Machine-learning estimates, not calculations

We ran ML-estimated HSE06 on Ca substituting for Si in the first coordination shell of the S_O substitutional defect in α-quartz SiO2 [P3221] and found that its binding energy (positive if they attract) (Ca_Si(0) + S_O(0) → Ca_Si–S_O(0)) is 3.74 eV.